Estimated by a model fitted to DFT

Compound; Functional; Work of separation [J/m²]
hexagonal TiB2(0001) on top of monoclinic Co2Al9(101); surrogate r2SCAN+rVV10; 4.52
hexagonal ZrNi3(10-10) on top of hexagonal V2AlC(0001); surrogate r2SCAN+rVV10; 5.35